Estimated by a model fitted to DFT

Ti6Ge5(110) grown on Ta2Ni(101)
functional: ML-predicted r²SCAN+rVV10
ideal work of separation: 4.89 J m-2

P63/mcm Mn5Ge3(10-10) on Pm-3m SrTl(110)
functional: ML-predicted r²SCAN+rVV10
ideal work of separation: 1.66 J m-2

niobium-tin(110) grown on titanium trialuminide (001)
functional: ML-predicted r²SCAN+rVV10
ideal work of separation: 3.96 J m-2

manganese arsenide (10-10) grown on tin tungstate (010)
functional: ML-predicted r²SCAN+rVV10
remark: this method failed a lab check: work of separation
ideal work of separation: 0.46 J m-2

copper dialuminide (211) grown on potassium telluride (110)
functional: ML-predicted r²SCAN+rVV10
remark: this method failed a lab check: work of separation
ideal work of separation: 0.65 J m-2

interface between ruthenium(0001) and dimolybdenum nitride (100)
functional: ML-predicted r²SCAN+rVV10
remark: this method has passed no lab check, and failed one on pairs that react
ideal work of separation: 4.32 J m-2

cubic carbon(111) grown on LuNiSb(110)
functional: ML-predicted r²SCAN+rVV10
ideal work of separation: 3.38 J m-2

Pm-3m CoAl(111) on R-3m YOF(0001)
functional: ML-predicted r²SCAN+rVV10
remark: this method failed a lab check: work of separation
ideal work of separation: 1.18 J m-2

terbium arsenide (100) grown on calcium fluoride (110)
functional: ML-predicted r²SCAN+rVV10
remark: this method failed a lab check: work of separation
ideal work of separation: 0.61 J m-2

dinickel germanide (100) grown on YGe(111)
functional: ML-predicted r²SCAN+rVV10
ideal work of separation: 2.46 J m-2

niobium digermanide (0001) grown on osmium(10-10)
functional: ML-predicted r²SCAN+rVV10
ideal work of separation: 4.92 J m-2

ZrW2(111) grown on CoPt(100)
functional: ML-predicted r²SCAN+rVV10
ideal work of separation: 5.27 J m-2

cubic copper(I) iodide (110) grown on arsenic triselenide (010)
functional: ML-predicted r²SCAN+rVV10
ideal work of separation: 0.33 J m-2

Ta2AlC(0001) grown on niobium disilicide (0001)
functional: ML-predicted r²SCAN+rVV10
ideal work of separation: 5.15 J m-2

lead zirconate (001) grown on barium indate (100)
functional: ML-predicted r²SCAN+rVV10
ideal work of separation: 2.06 J m-2

Cu3Al(021) grown on yttrium monoselenide (100)
functional: ML-predicted r²SCAN+rVV10
ideal work of separation: 1.9 J m-2

Pm-3m TiRu(111) on Fm-3m Pd(110)
functional: ML-predicted r²SCAN+rVV10
ideal work of separation: 5.23 J m-2

interface between calcium(111) and hafnium germanate (001)
functional: ML-predicted r²SCAN+rVV10
remark: this method failed a lab check: a work of adhesion's change between two substrates
ideal work of separation: 3.19 J m-2

interface between beryllium(0001) and scandium diboride (10−11)
functional: ML-predicted r²SCAN+rVV10
remark: this method has passed no lab check, and failed one on pairs that react
ideal work of separation: 2.62 J m-2

iridium(111) grown on cadmium telluride (111)B
functional: ML-predicted r²SCAN+rVV10
remark: this method failed a lab check: work of separation
ideal work of separation: 1.84 J m-2

P63/mmc NiSb(10-11) on I4/mcm SrS2(100)
functional: ML-predicted r²SCAN+rVV10
remark: this method failed a lab check: work of separation
ideal work of separation: 1.57 J m-2

zirconium(10-11) grown on discandium carbide (0001)
functional: ML-predicted r²SCAN+rVV10
ideal work of separation: 2.74 J m-2

magnesium(0001) grown on Ca4As2O(001)
functional: ML-predicted r²SCAN+rVV10
remark: this method failed a lab check: work of separation
ideal work of separation: 0.67 J m-2

P21/m MoTe2(001) on C2/m MgV2O6(001)
functional: ML-predicted r²SCAN+rVV10
remark: this method failed a lab check: work of separation
ideal work of separation: 0.25 J m-2

F-43m InAs(100) on Fm-3m RbF(100)
functional: ML-predicted r²SCAN+rVV10
ideal work of separation: 0.37 J m-2

scandium arsenide (100) grown on titanium monosilicide (110)
functional: ML-predicted r²SCAN+rVV10
ideal work of separation: 1.39 J m-2

silver(110) grown on lithium selenide (110)
functional: ML-predicted r²SCAN+rVV10
remark: this method failed a lab check: work of separation
ideal work of separation: 0.91 J m-2

praseodymium hexaboride (111) grown on Li2PdO2(001)
functional: ML-predicted r²SCAN+rVV10
remark: this method failed a lab check: work of separation
ideal work of separation: 0.81 J m-2

bismuth oxyfluoride (001) grown on strontium manganite (100)
functional: ML-predicted r²SCAN+rVV10
ideal work of separation: 1.68 J m-2

Fd-3m TiW(110) [bcc (110)] on R-3m Y2C(0001)
functional: ML-predicted r²SCAN+rVV10
ideal work of separation: 2.76 J m-2

TmMg(110) grown on indium tantalate (010)
functional: ML-predicted r²SCAN+rVV10
remark: this method failed a lab check: work of separation
ideal work of separation: 2.74 J m-2

strontium(10-11) grown on strontium hydride (011)
functional: ML-predicted r²SCAN+rVV10
remark: this method failed a lab check: work of separation
ideal work of separation: 0.72 J m-2